Machine-learning estimates, not calculations

{"formula": "Fm-3m TaC(100) on Pnma BaCl2(100)", "xc": "surrogate r2SCAN+rVV10", "remark": "this method failed a lab check: work of separation", "separation work [J m-2]": 0.56}
{"formula": "BaWO4 (101) on a hexagonal CdS (10-10) substrate", "xc": "surrogate r2SCAN+rVV10", "separation work [J m-2]": 0.59}